Machine-learning estimates, not calculations

surrogate r²SCAN+rVV10 run on Gd2BiO2(101) (I4/mmm)/PtSb(10-11) (P6_3/mmc) stack finished: work of separation = 1.43 J m-2
surrogate r²SCAN+rVV10 run on Fe4N(100) (Pm-3m)/SrZrO3(100) (Pm-3m) stack (remark: this method failed a lab check: work of separation) finished: work of separation = 2.34 J m-2
surrogate r²SCAN+rVV10 run on Cu(100) (Fm-3m)/Cu2CdSiTe4(001) (I-42m) stack (remark: this method failed a lab check: work of separation) finished: work of separation = 1.28 J m-2
surrogate r²SCAN+rVV10 run on P-3m1 MgCl2(0001) on I4/mmm Pr2O2Te(101) finished: work of separation = 0.23 J m-2
surrogate r²SCAN+rVV10 run on Cr(110) (Im-3m)/MoO2(100) (P2_1/c) stack finished: work of separation = 3.15 J m-2
surrogate r²SCAN+rVV10 run on Pm-3m CoGa(110) on Im-3m Cs(110) finished: work of separation = 0.93 J m-2
surrogate r²SCAN+rVV10 run on Co(10-10) (P6_3/mmc)/CuAlSe2(110) (I-42d) stack (remark: this method failed a lab check: work of separation) finished: work of separation = 1.67 J m-2
surrogate r²SCAN+rVV10 run on Ta2Si(211) (I4/mcm)/ZnSe(100) (F-43m) stack (remark: this method failed a lab check: work of separation) finished: work of separation = 1.82 J m-2
surrogate r²SCAN+rVV10 run on AuSn(10-10) (P6_3/mmc)/Mn3Ga(001) (I4/mmm) stack finished: work of separation = 2.38 J m-2
surrogate r²SCAN+rVV10 run on P63/mmc Mg(10-10) on P6/mmm YSi2(10-10) finished: work of separation = 1.51 J m-2
surrogate r²SCAN+rVV10 run on Immm Nb3B4(101) on Pm-3m TmTl(110) finished: work of separation = 2.97 J m-2
surrogate r²SCAN+rVV10 run on TiSi(110) (Pnma)/Pd2Ge(10-10) (P-62m) stack finished: work of separation = 2.97 J m-2
surrogate r²SCAN+rVV10 run on Nb5N6(10-12) (P6_3/mcm)/Ti3Ge(110) (I-4) stack finished: work of separation = 4.06 J m-2
surrogate r²SCAN+rVV10 run on P4mm PbTiO3(100) on Pm-3m KMgF3(110) finished: work of separation = 1.36 J m-2
surrogate r²SCAN+rVV10 run on NbN(100) (Fm-3m)/B(01-12) (R-3m) stack (remark: this method failed a lab check: work of separation) finished: work of separation = 2.62 J m-2
surrogate r²SCAN+rVV10 run on RbNdS2(10-14) (R-3m)/RbDyO2(10-14) (R-3m) stack finished: work of separation = 0.68 J m-2
surrogate r²SCAN+rVV10 run on In(110) (I4/mmm)/Hf2Ge(101) (I4/mcm) stack finished: work of separation = 2.14 J m-2
surrogate r²SCAN+rVV10 run on Cu3Au(100) (Pm-3m)/TaSb2(10-1) (C2/m) stack finished: work of separation = 2.01 J m-2
surrogate r²SCAN+rVV10 run on Ni(001) on Zr-ended CaZrO3(010) (orthorhombic perovskite structure) (remark: this method failed a lab check: a work of adhesion's change between two substrates) finished: work of separation = 1.85 J m-2
surrogate r²SCAN+rVV10 run on NbC(100) (Fm-3m)/Ni3P(100) (I-4) stack finished: work of separation = 2.83 J m-2
surrogate r²SCAN+rVV10 run on Zr5Si3(10-10) (P6_3/mcm)/CoPt(001) (P4/mmm) stack finished: work of separation = 5.04 J m-2
surrogate r²SCAN+rVV10 run on SrO(100) (Fm-3m)/PbS(100) (Fm-3m) stack finished: work of separation = 0.58 J m-2
surrogate r²SCAN+rVV10 run on Nb5Ge3(110) (I4/mcm)/SrMg(110) (Pm-3m) stack finished: work of separation = 2.02 J m-2
surrogate r²SCAN+rVV10 run on NbSe2(0001) (P6_3/mmc)/TiAl3(001) (I4/mmm) stack finished: work of separation = 2 J m-2
surrogate r²SCAN+rVV10 run on CoAl(110)–baddeleyite-structured HfO2(−111) interface (remark: this method failed a lab check: a work of adhesion's change between two substrates) finished: work of separation = 1.25 J m-2
surrogate r²SCAN+rVV10 run on Cmmm Ta5B6(010) on Fm-3m Cu(110) finished: work of separation = 4.38 J m-2
surrogate r²SCAN+rVV10 run on FeRh(111) (Pm-3m)/TaSe3(10-1) (P2_1/m) stack finished: work of separation = 1.77 J m-2
surrogate r²SCAN+rVV10 run on KCl(100) (Fm-3m)/LiH(100) (Fm-3m) stack finished: work of separation = 0.18 J m-2
surrogate r²SCAN+rVV10 run on TiN(001) on KMgF3(110) (cubic perovskite structure) (remark: this method failed a lab check: a work of adhesion's change between two substrates) finished: work of separation = 0.69 J m-2
surrogate r²SCAN+rVV10 run on LaRh(010) (Cmcm)/In(101) (I4/mmm) stack finished: work of separation = 1.71 J m-2
surrogate r²SCAN+rVV10 run on Pnnm Pd2B(110) on Fm-3m ThO2(110) (remark: this method failed a lab check: work of separation) finished: work of separation = 1.1 J m-2
surrogate r²SCAN+rVV10 run on TiSi2(001) (Cmcm)/Ti9Se2(010) (Pbam) stack finished: work of separation = 2.7 J m-2